| Compound | Symmetry | Method | μ<sub>0M</sub> [T] |
|---|---|---|---|
| Ti<sub>4</sub>Mn<sub>6</sub>Zn<sub>5</sub>Ni<sub>3</sub>Pd<sub>6</sub> | #99 | ML-DFT (r2SCAN) | 0.142 |
| PbFeRuO<sub>6</sub> | #149 | ML-r2SCAN+U | 0.014 |
| KFe<sub>2</sub>Al<sub>3</sub>Te<sub>2</sub> | #13 | ML-DFT (r2SCAN) | 0.000 |
| Zr<sub>13</sub>Zn<sub>4</sub>CuNi<sub>21</sub> | #123 | ML-DFT (r2SCAN) | 0.031 |
| Y<sub>2</sub>LuPuS<sub>4</sub> | #10 | ML-r2SCAN+rVV10 | 0.006 |
| Sr<sub>4</sub>Ta<sub>5</sub>HgMo<sub>5</sub>S<sub>4</sub> | #166 | ML-r2SCAN+rVV10 | 0.022 |
| Fe<sub>2</sub>Ag<sub>3</sub>B | #164 | ML-DFT (r2SCAN) | 0.466 |
| Zn<sub>7</sub>GeRuMo<sub>15</sub>Se<sub>56</sub> | #1 | ML-DFT (r2SCAN) | 0.005 |